Rough figures, taken from calculations and perturbed at random.

We report the approximate hybrid DFT (HSE06) Eb (> 0 is attractive) for neutral defects for C on Si's site next to interstitial F in zinc-blende SiGe (F-43m, an ordered alloy) (remark: the host may rearrange around C_Si–F_i(0); C_Si(0) can rearrange into a lower defect; F_i can rearrange into a lower defect) as 0.4 eV.
Q: What is the approximate r2SCAN+rVV10 with HSE06 band edges valence band offset ΔEv (positive if lower in Gd₂O₃) for orthorhombic Sc₂S₃(001)/cubic Gd₂O₃(110) (remark: 4f levels left out)? A: about 1.34 eV.
Our approximate DFT (r2SCAN) estimate of the upper bound for the barrier height of long-range 3-D migration for Liᵢ migration in ordered ferroelectric HZO (Pc, no. 7, q = +1) is 3.35 eV.
The approximate hybrid DFT (HSE06) functional places the Ec − ε(+/0) for the nitrogen-hydrogen pair (N_O–Hᵢ) in rock-salt magnesium oxide at 6.33 eV.
The approximate hybrid DFT (HSE06) number for the migration energy (Em) for three-dimensional transport of Ru migration by the interstitial mechanism in In2O3 (Ia-3, bixbyite, charge +4, unpaired electrons: 2) (remark: The lowest form's or the saddle's largest moves, in the smaller cell and then in HSE06, add up to over 0.8 Å, so HSE06's value is less sure) is about 1.50 eV.
Result for the junction between Zn₀.₆₂₅Cd₀.₃₇₅S and Zn₀.₈₇₅Mg₀.₁₂₅S₀.₅Se₀.₅, coherently strained to (001)-oriented Zn₀.₆₂₅Cd₀.₃₇₅S, approximate HSE06 with spin–orbit coupling level, valence band offset ΔEv (positive if lower in Zn₀.₈₇₅Mg₀.₁₂₅S₀.₅Se₀.₅): -0.46 eV.
For the valence band offset ΔEv (positive if lower in CaMnO₃) of I-42d ZnGeP2(100) on Pnma CaMnO3(010), approximate r2SCAN+rVV10 with HSE06 band edges yields about 1.84 eV.
Note on interfacial Cd occupying Al or Ga lattice sites in the Al₀.₅Ga₀.₅As/GaAs(001) heterostructure (1.56 × 10¹⁴ atoms per square centimeter): impurity segregation energy (interface minus bulk GaAs) with approximate DFT (r2SCAN) is 0.01 eV.
According to approximate DFT (r2SCAN), the upper bound for the barrier height of long-range 3-D migration for As migration by the interstitial mechanism in HfZrO4 (Pc, ordered ferroelectric, charge -1) equals about 2.5 eV.
Estimated metastable ε(4+/3+) − Ev for an oxygen divacancy (V_O–V_O) in wurtzite beryllium oxide (P6₃mc, no. 186) (remark: v_O–v_O(+4) may not be converged) (approximate DFT (r2SCAN)): about 2.00 eV.
For reference, the approximate hybrid DFT (HSE06) migration barrier along [1 1 -1] for Nᵢ migration in garnet YAG (Ia-3d, no. 230, q = -1) is about 0.75 eV.
This section concerns the aluminum-phosphorus pair (Al_Si–P_Si) in zircon-type ZrSiO₄, whose metastable ε(0/-) − Ev in approximate hybrid DFT (HSE06) is about 6.2 eV.
Here the conduction band offset ΔEc (positive if lower in Cd₀.₃₇₅Mg₀.₆₂₅S₀.₄₃₇₅Se₀.₅₆₂₅) for the junction between Cd₀.₃₇₅Mg₀.₆₂₅S₀.₄₃₇₅Se₀.₅₆₂₅ and Zn₀.₀₆₂₅Cd₀.₉₃₇₅S, coherently strained to (001)-oriented GaAs is given by approximate HSE06 with spin–orbit coupling as about -0.74 eV.
Within approximate DFT (r2SCAN), the lowest energy found relative to the nearest-neighbour configuration for defects 4.76 Å apart in charge state -2 for the gallium-indium pair (Ga_Sn–In_Sn) in rutile tin dioxide comes to -0.2 eV.
Turning to Ge on Si's site next to Sc on Si's site in 4H-SiC (P63mc) (remark: at or just beyond a band edge in HSE06), the approximate hybrid DFT (HSE06) ε(+/0) − Ev amounts to about -0.32 eV.
The approximate DFT (r2SCAN) result for the lowest energy found relative to the nearest-neighbour configuration for defects 3.21 Å apart in charge state +1 of the fluorine-gallium pair (F_O–Ga_Al) in θ-alumina (C2/m, no. 12) is about -0.14 eV.
The approximate r2SCAN+rVV10 with HSE06 band edges data give the conduction band offset ΔEc (positive if lower in Cr₂O₃) for trigonal SiO₂(10-10)/α-Cr₂O₃(01-12) as 1.73 eV.
